Task: estimate the ML-r2SCAN result for the Mo–Hf antisite pair in κ-Hf₉Mo₄Ni (charge: 0).
Answer: formation energy of a close antisite pair 1.51 eV

Q: What does ML-DD-RSH-CAM give for F on S's site in Pd3P2S8 in P-3m1 (remark: further charges may be stable)?
A: The charge-state transition level (0/+) referenced to the VBM is 2.30 eV.

Q: What does ML-HSE06+SOC give for an InGaAs (In content 18.75%)/AlAsSb (Sb content 12.5%) heterostructure, strained to GaAs (001) (remark: this method failed a lab check)?
A: The valence band offset ΔEv (positive if lower in AlAs₀.₈₇₅Sb₀.₁₂₅) is 0.36 eV.

Q: What does ML-r2SCAN with HSE06 band edges give for the MoNi₄–AlN(10-10) interface (remark: this method failed a lab check)?
A: The n-type Schottky barrier is 2.96 eV.

Task: estimate the ML-r2SCAN result for Al₇Au₃N₂ in Cmmm.
Answer: plasma energy 4.54 eV

Q: What does ML-r2SCAN give for Sc₃Ta₂Al₈Fe₃Au₈ in P-31m?
A: The bulk elastic modulus is 129 GPa.

Task: estimate the ML-DD-RSH-CAM result for a tungsten substitutional on tantalum (W_{Ta}) in Ta₆O₁₃(TeO₃)₂ in P6₃/m (remark: further charges may be stable).
Answer: charge-state transition level (0/+) referenced to the VBM 3.32 eV

Task: estimate the ML-r2SCAN+rVV10 with HSE06 band edges result for R-3m RbLaS2(10-14) on F-43m GaP(100).
Answer: valence band offset ΔEv (positive if lower in GaP) -1.57 eV

Task: estimate the ML-r2SCAN result for LaNbO4 in P2/c (at 300 K).
Answer: lattice thermal conductivity κl in the absence of isotopic disorder 5.5 W/mK

Q: What does ML-HSE06 give for Cu₃Cr₂ZrSe₆ in C2/m?
A: The predicted electronic band gap is 0.55 eV.

Task: estimate the ML-HSE06+SOC result for GaAs/MgS0.625Te0.375 on AlAs0.75P0.25(001) (remark: this method failed a lab check).
Answer: valence band offset ΔEv (positive if lower in MgS₀.₆₂₅Te₀.₃₇₅) 0.75 eV

Q: What does ML-r2SCAN+rVV10 give for the (111) surface plane of SrLa₂Te₄ in P2/m?
A: The VBM depth below vacuum is 5.08 eV.

Q: What does ML-r2SCAN give for Sb₂P₅O₁₆ in Pc (remark: without LO-TO splitting)?
A: The maximum zone-center phonon frequency (no LO-TO splitting) is 1325 1/cm.

Task: estimate the ML-HSE06+SOC result for an AlGaAs (Al content 50%)/In₀.₄₃₇₅Ga₀.₅₆₂₅As₀.₈₁₂₅P₀.₁₈₇₅ heterostructure, strained to GaAs (001) (remark: this method failed a lab check).
Answer: conduction band offset ΔEc (positive if lower in Al₀.₅Ga₀.₅As) -0.62 eV

Task: estimate the ML-r2SCAN+rVV10 result for 2L-PtBr₄ (remark: this method failed a lab check).
Answer: work of separation W_sep 0.235 J/m²

Q: What does ML-r2SCAN give for Hf₈O₁₅ in P1?
A: The predicted electronic band gap is 1.64 eV.

Task: estimate the ML-r2SCAN+rVV10 result for NbNi₃Ir₂Os₃ in P-3m1.
Answer: enthalpy of formation -0.08 eV/atom

Task: estimate the ML-r2SCAN result for Rb₂BeF₄ in Pnma (remark: without LO-TO splitting).
Answer: maximum zone-center phonon frequency (no LO-TO splitting) 863 1/cm

Task: estimate the ML-r2SCAN result for Nb₃Ga₂Al₄ in C2/m.
Answer: shear modulus 94 GPa

Task: estimate the ML-r2SCAN with HSE06 band edges result for an yttrium substitutional on calcium (Y_{Ca}) in Ca₅Ge₃O₁₁ in P-1 (in the growth that favours it most) (remark: further charges may be stable).
Answer: formation energy with the Fermi level at midgap -0.49 eV

Q: What does ML-HSE06+SOC give for an In₀.₇₅Al₀.₂₅As₀.₇₅Sb₀.₂₅/InAlAs (In content 75%) heterostructure, strained to InP (001) (remark: this method failed a lab check)?
A: The valence band offset ΔEv (positive if lower in In₀.₇₅Al₀.₂₅As) is 0.37 eV.

Q: What does ML-r2SCAN+rVV10 give for Si–N–O–H glass (40 at.% Si, 24 at.% N, 7 at.% O and 29 at.% H, 2.348 g/cm3) (remark: a learned potential made the glass)?
A: The Young's modulus is 104 GPa.

Q: What does ML-r2SCAN with hybrid band edges give for amorphous Ca0.7Si0.3O1.11N0.12 on GaP (remark: a learned potential made the glass; this method failed a lab check)?
A: The conduction band offset (Ca₀.₇Si₀.₃O₁.₁₁N₀.₁₂ relative to GaP) is 1.43 eV.

Task: estimate the ML-r2SCAN result for Hf4CuSi4 on AlGaSb2(001).
Answer: interfacial energy γ 0.92 J/m²